VN in I4₁md was studied in ML-r2SCAN meta-GGA, where its vibrational Helmholtz energy A_vib at 600 K equals 21 meV per atom.